Surrogate-model predictions for possibly hypothetical materials.

compound	space group	functional	C<sub>abs</sub>/V of a small sphere in water (400–700 nm) [μm²/μm³]
Al-Zn-Ir-Rh compound Al<sub>6</sub>Zn<sub>2</sub>IrRh<sub>2</sub>	Pmn2<sub>1</sub>	ML-r2SCAN meta-GGA	14
Au-Ga compound Au<sub>2</sub>Ga<sub>17</sub>	R-3m	ML-r2SCAN meta-GGA	4.2
Ca2RePd3Au3	Pmmm	ML-r2SCAN meta-GGA	17
FeZn4Al	I4/mcm	ML-r2SCAN meta-GGA	9
Sr-Au-Zn-Bi compound Sr<sub>2</sub>Au<sub>4</sub>ZnBi	P2<sub>1</sub>	ML-r2SCAN meta-GGA	21
Sc-Zr-Sn compound ScZr<sub>3</sub>Sn<sub>2</sub>	P-4m2	ML-r2SCAN meta-GGA	16
PdIr3Au4	P4/mmm	ML-r2SCAN meta-GGA	14
Y-Al-Ga compound YAlGa	P-62m	ML-r2SCAN meta-GGA	11
Sn-In-Ga compound SnIn<sub>5</sub>Ga<sub>2</sub>	I4/mmm	ML-r2SCAN meta-GGA	3.4
magnesium zinc nitride Mg<sub>3</sub>ZnN	Pm-3m	ML-r2SCAN meta-GGA	25
Ca<sub>3</sub>GaGe	Cmcm	ML-r2SCAN meta-GGA	27
Li-In-Ba compound LiIn<sub>2</sub>Ba<sub>4</sub>	P-42m	ML-r2SCAN meta-GGA	29
chromium cobalt nitride Cr<sub>3</sub>CoN	Cmcm	ML-r2SCAN meta-GGA	11
Ca<sub>3</sub>PdSb<sub>3</sub>Sr	P-3m1	ML-r2SCAN meta-GGA	10
calcium manganese iron oxide Ca<sub>4</sub>MnFe<sub>3</sub>O<sub>12</sub>	P3m1	ML-r2SCAN+U	12
Ta4Nb4V25Mo25	P-3m1	ML-r2SCAN meta-GGA	10
Ni2Mg	P63/mmc	ML-r2SCAN meta-GGA	21
niobium platinum germanide Nb<sub>6</sub>PtGe	Pm-3	ML-r2SCAN meta-GGA	11
Ba3La7Sn2	R-3m	ML-r2SCAN meta-GGA	22
Nb-Ni-Zn compound NbNi<sub>4</sub>Zn<sub>3</sub>	P4/mmm	ML-r2SCAN meta-GGA	18
Al-Ta-Pt compound Al<sub>2</sub>TaPt	Cmmm	ML-r2SCAN meta-GGA	15
Mg-Hf-Zr-Pd compound MgHfZrPd	P6<sub>3</sub>mc	ML-r2SCAN meta-GGA	18
zirconium telluride Zr<sub>16</sub>Te<sub>31</sub>	P3m1	ML-r2SCAN meta-GGA	15
lanthanum silver selenide La<sub>3</sub>Ag<sub>2</sub>Se	Cmmm	ML-r2SCAN meta-GGA	29
LaPt10Al2	Fmmm	ML-r2SCAN meta-GGA	14
Sr-Ca-Cu-Rh compound SrCa<sub>3</sub>Cu<sub>2</sub>Rh<sub>2</sub>	R3m	ML-r2SCAN meta-GGA	25
ScCuZn	P-6m2	ML-r2SCAN meta-GGA	27
Ba-Mg-Sn compound Ba<sub>2</sub>MgSn	Fm-3m	ML-r2SCAN meta-GGA	20
Ti3RuNi2	P4/mmm	ML-r2SCAN meta-GGA	9
Pt-Cu-Zn compound PtCu<sub>2</sub>Zn<sub>5</sub>	I4/mmm	ML-r2SCAN meta-GGA	21
yttrium tin selenide YSnSe	I4/mmm	ML-r2SCAN+rVV10	21
Pd5Pt2Cu	I4/mmm	ML-r2SCAN meta-GGA	14